Neural-network predictions for materials that may not exist (not first-principles results)

At the ML-DFT (r2SCAN) level, Sc₆P₃Se₂S (space group No. 12) shows an intraband plasma frequency of 4.09 eV.